| Formula | Theory | Result |
|---|---|---|
| RuIn3(001)/SnO2(100) interface | ML-r²SCAN+rVV10 with HSE06 band edges | barrier height for holes going from RuIn3 to SnO2 3.28 eV |
| Ge(100)/KBr(100) interface | ML-r²SCAN+rVV10 with HSE06 band edges | barrier height for holes going from Ge to KBr 3.27 eV |
| Immm K2PtS2(001) on R3m InGaZnO4(11-20) | ML-r²SCAN+rVV10 with HSE06 band edges | barrier height for holes going from K2PtS2 to InGaZnO4 1.91 eV |
| Mg2Si(111)/PbS(111) interface, fit 2 | ML-r²SCAN+rVV10 with HSE06 band edges | barrier height for holes going from Mg2Si to PbS 0.56 eV |
| MgGeP2(110)/SiSe2(110) interface | ML-r²SCAN+rVV10 with HSE06 band edges | barrier height for holes going from MgGeP2 to SiSe2 0.98 eV |
| InS(101)/Al4C3(0001) interface | ML-r²SCAN+rVV10 with HSE06 band edges | barrier height for holes going from InS to Al4C3 -0.31 eV |
| RuAl2(001)/CdTe(110) interface | ML-r²SCAN+rVV10 with HSE06 band edges | barrier height for holes going from RuAl2 to CdTe 1.47 eV |
| P42/mnm MgF2(100) on P4/nmm BaZrN2(001) | ML-r²SCAN+rVV10 with HSE06 band edges | barrier height for holes going from MgF2 to BaZrN2 -7.25 eV |